orthorhombic Ni8ZnGe2 (space group Immm) | ML-r2SCAN meta-GGA | density: 8.97 g/cm³